Surrogate-model predictions

ML-predicted r2SCAN+rVV10 predicts that Ti (101̄0)/MoB₂ (101̄1) has an interface separation energy of 6.12 J/m2.

ML-predicted r2SCAN+rVV10 gives Ti (0001) bonded to Ta₃N₅ (110) (remark: this method failed its lab check) a work of interfacial separation per unit area of 4.07 J/m2.

ML-predicted r2SCAN+rVV10 gives Cu (111)/ZrGe (010) an interface separation energy of 2.79 J/m2.

ML-predicted r2SCAN+rVV10 predicts that Cr (111)/PdCoO₂ (011̄2) has an interface separation energy of 3.42 J/m2.

ML-predicted r2SCAN+rVV10 predicts that PtIn₂ (111)/La₂O₂S (0001) (remark: this method failed a lab check: work of separation) has an interface separation energy of 0.65 J/m2.

ML-predicted r2SCAN+rVV10 gives Sr (101̄1)/Cd (101̄0) an interface separation energy of 1.46 J/m2.

ML-predicted r2SCAN+rVV10 gives LaBi (100)/CaTe (100) (remark: this method failed a lab check: work of separation) an interface separation energy of 0.99 J/m2.

ML-predicted r2SCAN+rVV10 gives Pm-3m LaMg(110) on P4/nmm SrTiN2(001) (remark: this method failed a lab check: work of separation) an interface separation energy of 0.9 J/m2.

ML-predicted r2SCAN+rVV10 predicts that MoP₂ (010)/SrAg₅ (101̄0) has an interface separation energy of 1.69 J/m2.

ML-predicted r2SCAN+rVV10 predicts that Ni(001) on Pt-ended PtCoO2(0001) (delafossite structure) (remark: this method has passed no lab check, and failed one on pairs that react) has a work of interfacial separation per unit area of 5.83 J/m2.

ML-predicted r2SCAN+rVV10 gives Co₂Si (100)/ZrSi₂ (010) an interface separation energy of 5.83 J/m2.

ML-predicted r2SCAN+rVV10 predicts that NiSb (101̄1)/ZrB₂ (0001) has an interface separation energy of 3.69 J/m2.